# Estimates from a network trained on simulations for real and hypothetical materials

formula & symmetry & method & wavelength (dip in reflectance) [nm] \\
\hline
Ce$_{2}$CdSe$_{3}$ & Immm, no. 71 & ML-r²SCAN & 518 \\